{"compound": "BaMg2Ga3", "space_group": "Cmcm", "method": "ML-r2SCAN", "plasma frequency [eV]": 3.33}
{"compound": "CsMo3[BP2O8(OH)2]2·2H2O", "space_group": "C2/m", "method": "ML-r²SCAN+U and HSE06", "electronic permittivity": 2.86}